{"formula": "Ge2 Mg1 Ni3", "sg": "P-3m1", "xc": "ML-r²SCAN", "degree of spin polarization of the current [%]": 24}
{"formula": "Rh1 S4 Ti1 V1", "sg": "Imma", "xc": "ML-r²SCAN", "degree of spin polarization of the current [%]": 0}
{"formula": "Au6 Co1 Pd3 V2", "sg": "P4/mmm", "xc": "ML-r²SCAN", "degree of spin polarization of the current [%]": 3}
{"formula": "Co3MoN4", "sg": "P312", "xc": "ML-r²SCAN", "degree of spin polarization of the current [%]": 4}